Task: estimate the ML-r²SCAN+rVV10 result for 2L-Sr(OH)₂ (remark: this method failed a lab check).
Answer: energy per unit area required to separate the layers 0.477 J m-2

Q: What does ML-r²SCAN+rVV10 give for 2L-NbPdS₅ (remark: this method failed a lab check)?
A: The energy per unit area required to separate the layers is 0.346 J m-2.

Task: estimate the ML-r²SCAN+rVV10 result for 2L-VGeTe₃ (remark: this method failed a lab check).
Answer: energy per unit area required to separate the layers 0.299 J m-2

Q: What does ML-r²SCAN+rVV10 give for 2L Bi (remark: this method failed a lab check)?
A: The energy per unit area required to separate the layers is 0.374 J m-2.

Q: What does ML-r²SCAN+rVV10 give for bilayer TaMo2Te3 (remark: this method failed a lab check)?
A: The energy per unit area required to separate the layers is 0.360 J m-2.

Q: What does ML-r²SCAN+rVV10 give for 2L-SnBi₂Te₄ (remark: this method failed a lab check)?
A: The energy per unit area required to separate the layers is 0.310 J m-2.

Task: estimate the ML-r²SCAN+rVV10 result for bilayer NiS2 (remark: this method failed a lab check).
Answer: energy per unit area required to separate the layers 0.448 J m-2

Q: What does ML-r²SCAN+rVV10 give for 2L-CrSBr (remark: this method failed a lab check)?
A: The energy per unit area required to separate the layers is 0.239 J m-2.

Q: What does ML-r²SCAN+rVV10 give for 2L-MnRuSe₄ (remark: this method failed a lab check)?
A: The energy per unit area required to separate the layers is 0.385 J m-2.

Task: estimate the ML-r²SCAN+rVV10 result for bilayer CTe (space group 194) (remark: this method failed a lab check).
Answer: energy per unit area required to separate the layers 0.294 J m-2

Q: What does ML-r²SCAN+rVV10 give for 2L-VAgP₂S₆ (remark: this method failed a lab check)?
A: The energy per unit area required to separate the layers is 0.249 J m-2.

Task: estimate the ML-r²SCAN+rVV10 result for 2L-Ta₃GeTe₆ (remark: this method failed a lab check).
Answer: energy per unit area required to separate the layers 0.364 J m-2